Surrogate-model predictions

1. GaN, pair made of a F dopant on a N site and a Fe interstitial defect: ML-HSE06 binding energy E_b for (F_N-Feᵢ)⁰ from F_N⁰ + Feᵢ⁰ (energy cost of separating the pair) 0.89 eV
2. 4H-SiC [P63mc], I on C's site next to Mg on Si's site: ML-estimated HSE06 (remark: shallow levels aren't counted) (0/−) thermodynamic transition level above the valence band edge 2.68 eV